Estimated by a model fitted to DFT

crystal	symmetry	case	functional	binding energy of the complex (> 0 is attractive) for neutral pair from neutral constituents [eV]
polar orthorhombic hafnium dioxide	Pca2_1	beryllium–titanium complex (Be_{i}–Ti_{Hf})	ML-predicted HSE06	1.26